Approximate values from a learned model (not calculations):

With ML-PBEsol, we obtain for Tl7ZrFe8O32 (C2/m) an estimated bandgap of 0.00 eV.
Calculations on Co1 Ir1 S4 V1 (Imma, #74) with ML-HSE06 yield an estimated bandgap of 0.81 eV.
With ML-r2SCAN with hybrid band edges, we obtain for the interface between a-Ho2O3 and GaN (remark: a learned potential made the glass; this method failed a lab check; 4f levels left out) a ΔE_c (Ho2O3 minus GaN) of 1.23 eV.
With ML-r2SCAN+U, we obtain for Co1 F4 Tl2 (I4/mmm, #139) an electron effective mass m* of 0.61 m₀.